crystal & space group & system & functional & remark & result \\
\hline
Rb3Sb & Fm-3m & - & ML-r2SCAN+rVV10 & - & shear modulus 7.1 GPa \\
ML α-In₂Se₃ (octahedral In down) on a Ru (101̄1) electrode & - & - & ML-r2SCAN+rVV10 & - & unrelaxed work of separation W_sep 3.69 J/m^2 \\
amorphous Sn59Ga27Pd11In3 oxide & - & - & ML-r2SCAN+rVV10 & a learned potential made the glass & ρ 6.29 g cm⁻³ \\
junction between InₓGa₁₋ₓSb (x = 0.5625) and In₀.₆₂₅Al₀.₃₇₅As₀.₈₁₂₅Sb₀.₁₈₇₅, coherently strained to (001)-oriented InAs & - & - & ML-HSE06 + spin-orbit coupling & this method failed a lab check & conduction band offset ΔEc (positive if lower in the first layer) -0.30 eV \\
orthorhombic Ca₂La₂Sc₂Zn₂Ga₉ & Pmm2, No. 25 & - & ML-r2SCAN & - & ħω_p 3.25 eV \\
tetragonal FeTaO₄ & I4₁md, No. 109 & - & ML-r2SCAN & - & total (electronic + ionic) dielectric constant 53.2 \\
cubic CrNbSe₄ & Im3̄m, No. 229 & - & ML-r2SCAN+rVV10 & - & E_f -0.77 eV/atom \\
Cu host with Fe solute at T = 650 K & - & - & ML-r2SCAN & - & grain boundary segregation free energy -0.14 eV \\
trigonal ZnSnAsP & P3₂21, No. 154 & O replacing P, growth conditions most conducive to defect formation & ML-r2SCAN with HSE06 band edges & further charges may be stable & formation energy with the Fermi level at midgap 1.90 eV \\
monoclinic PbPd₂O₆ & C2/c, No. 15 & - & ML-r2SCAN & - & incompressibility 108 GPa \\
triclinic Ba₂BiP₃O₁₁ & P1̄, No. 2 & vacancy on the Bi sublattice, growth conditions most conducive to defect formation & ML-r2SCAN with HSE06 band edges & further charges may be stable & formation energy with the Fermi level at midgap 0.87 eV \\
ScN & Fm-3m & (100) surface & ML-r2SCAN & - & r²SCAN ΔE_ads(S) -0.43 eV \\